Machine-learning estimates, not calculations

cubic YZn(111) on bcc K(111) / ML-predicted r2SCAN+rVV10 / work of separation W_sep 0.9 J/m^2
Fm-3m PbSe(111) on Fm-3m SrCl2(111) / ML-predicted r2SCAN+rVV10 / work of separation W_sep 0.18 J/m^2
P63/mmc Na3As(0001) on R-3m Bi2Se3(0001) / ML-predicted r2SCAN+rVV10 / work of separation W_sep 0.47 J/m^2
hexagonal MgB2(10-10) on α-Ti2Se(110) / ML-predicted r2SCAN+rVV10 / work of separation W_sep 5.41 J/m^2